A fitted model's guesses for real and hypothetical materials

When a Nb3Pb/CdZnTe2(001) Schottky junction is calculated with ML-DFT-r2SCAN, the interfacial energy per unit area (γ_int) is 0.61 J m⁻².

We ran ML-DFT-r2SCAN on a Ta5B6/GaAs(001) Schottky junction and found that its interfacial energy per unit area (γ_int) is 1.79 J m⁻².

We ran ML-DFT-r2SCAN on a TiRh3/AlAs(110) Schottky junction and found that its interfacial energy per unit area (γ_int) is 0.35 J m⁻².

When a Lu5Si3/Si(111) Schottky junction, with segregated La is calculated with ML-DFT-r2SCAN, the interfacial energy per unit area (γ_int) is 0.37 J m⁻².